Machine-learning estimates

Formula & Symmetry & System & Theory & Remark & Result \\
\hline
tetragonal Zr$_2$Ni(101) on a TiO$_2$(100) [P4$_2$/mnm] substrate & - & - & ML-r2SCAN+rVV10 with HSE06 band edges & this method failed a lab check & electron barrier 0.43 eV \\
tetragonal TiAl(101)/cubic BaSe(100) junction & - & - & ML-r2SCAN+rVV10 & this method failed a lab check & work of separation 0.88 J/m² \\
ZnS0.5625Te0.4375/In0.375Ga0.625As on Ge(110) & - & - & ML-HSE06 + SOC & this method failed a lab check & electron barrier from the first layer into the second -0.67 eV \\
single-layer MoSi$_2$N$_4$/Td-WTe$_2$ & - & - & ML-r2SCAN+rVV10 with HSE06 band edges & this method failed a lab check & electron barrier 0.95 eV \\
SrLa2Fe6Si6 & I4/mmm & (103) surface & ML-RPBE & - & adsorption energy of H by RPBE -0.32 eV \\
Y-Cu-Ru-Pt compound Y$_3$Cu$_8$RuPt & P1, #1 & - & ML-DFT (r2SCAN) & - & predicted band gap 0.00 eV \\
amorphous B43Si41La16 oxide & - & - & ML-r2SCAN+rVV10 & a learned potential made the glass & formation energy -2.93 eV/atom \\
C$_{10}$H$_{10}$S$_8$ & P$\bar{1}$ & - & ML-r2SCAN+rVV10 & - & predicted band gap 1.65 eV \\